# Machine-learning estimates for possibly hypothetical materials (not calculations)

Q: What does ML-HSE06 give for a-Ta0.62Si0.38OxNy (N/(N+O) = 0.24) (remark: a learned potential made the glass)?
A: The predicted band gap including tail states is 3.43 eV.

Task: estimate the ML-HSE06 result for a-Si0.56Ti0.41Sr0.03OxNy (N/(N+O) = 0.2) (remark: a learned potential made the glass).
Answer: predicted band gap including tail states 3.25 eV

Task: estimate the ML-r²SCAN result for a-Si0.73Mg0.14Sr0.13OxNy (N/(N+O) = 0.06) (remark: a learned potential made the glass).
Answer: predicted band gap including tail states 3.94 eV

Task: estimate the ML-HSE06 result for a-Al9Ga20Ge15S56 (remark: a learned potential made the glass).
Answer: predicted gap without tail states 2.77 eV